At the ML-r2SCAN level, amorphous Y-Si-Ta-O-N (cation ratio Y:Si:Ta = 50:32:18, N/(N+O) = 0.4) (remark: a learned potential made the glass) shows a formation energy per atom (ΔEf) of -2.6 eV per atom.
At the ML-r²SCAN and r²SCAN+rVV10 level, potassium telluride (K2Te) [P21] shows a high-frequency dielectric constant of 3.5.
At the ML-r2SCAN level, amorphous In0.5Zn0.2Ga0.19Si0.11Ox (remark: a learned potential made the glass) shows an εs of 13.
According to ML-r2SCAN, the interface between Gd3Si5 and GaN(0001) has an interfacial energy σ of 0.5 J/m².
According to ML-r2SCAN, amorphous Al0.53Si0.38Y0.09Ox (remark: a learned potential made the glass) has a formation energy per atom (ΔEf) of -3.1 eV per atom.
According to ML-r²SCAN+rVV10, Sc(0001) on a PbF2(111) substrate (remark: this method failed a lab check) has a work of separation W_sep of 3.0 J/m².
According to ML-r2SCAN, the (210) surface of V7Si [Pm-3] has a γ_surf of 2.8 J/m².
According to ML-r²SCAN+rVV10, Hf3AgAuCo4Al [P4mm] has a bulk modulus K of 155 GPa.
At the ML-HSE06 level, Si on Ga's site in Ga4GeSb2Te [I-42m] (remark: further charges may be stable) shows a charge-state transition level (+1/0) referenced to the VBM of 0.9 eV.
According to ML-r2SCAN, the (10-14) surface of Tm2GaTe [R-3m] has an electron work function of 3.8 eV.
According to ML-HSE06+SOC, the Si0.4375Ge0.4375Sn0.125/Sn heterojunction (substrate: Si(110)) (remark: this method failed a lab check) has a conduction band lineup (Sn measured from Si0.4375Ge0.4375Sn0.125) of 0.0 eV.
At the ML-r2SCAN level, AlKFr2F6 [Fm-3m] shows a hole effective mass mh* of 13 m_0.
At the ML-r²SCAN with HSE06 band edges level, lithium substituting for calcium in titanite-type AlCaSiO4F (remark: further charges may be stable) shows a charge-state transition level (+1/0) referenced to the VBM of 0.4 eV.
At the ML-HSE06+SOC level, the Cd0.5625Hg0.4375Te/Cd0.4375Hg0.5625Te heterojunction (substrate: CdTe(001)) (remark: this method failed a lab check) shows a conduction band lineup (Hg0.5625Cd0.4375Te measured from Hg0.4375Cd0.5625Te) of -0.1 eV.
According to ML-r2SCAN, RuFe2 [I4/mmm] has a modulus of rigidity (G) of 111 GPa.
According to ML-r²SCAN with HSE06 band edges, the interface between TaAl3 and AlGaN2(10-10) (remark: this method failed a lab check) has an electron injection barrier of 1.6 eV.
According to ML-DD-RSH-CAM, Er on Pb's site in PbS [Fm-3m] (remark: further charges may be stable; 4f levels left out) has a charge-state transition level (+1/0) referenced to the VBM of 0.7 eV.
According to ML-r²SCAN+rVV10, Re(0001) on a Ti2N(101) substrate (remark: this method failed a lab check) has a work of separation W_sep of 3.7 J/m².
At the ML-r²SCAN+U and HSE06 level, Fr2CoF6 [Fm-3m] shows a high-frequency dielectric constant of 2.3.
At the ML-r²SCAN+rVV10 level, the (101) surface of TaThGe2 [Pnma] shows an electron work function of 3.5 eV.
At the ML-r²SCAN+D3 level, amorphous Ge–As–Te–S (38 at.% Ge, 15 at.% As, 26 at.% Te and 21 at.% S) (remark: a learned potential made the glass) shows a formation energy per atom (ΔEf) of 0.0 eV per atom.
At the ML-r2SCAN level, W2VNb5 [I4/mmm] shows a Drude plasma frequency of 5.7 eV.
According to ML-RPBE, the (010) surface of HgAg2SiTe3Se [Cm] has a RPBE ΔE_ads(*H) of 0.7 eV.
According to ML-r²SCAN with HSE06's shift, amorphous Hf0.51Ta0.45Al0.04Ox (remark: a learned potential made the glass; this method failed a lab check) has a predicted Tauc gap energy ET of 4.9 eV.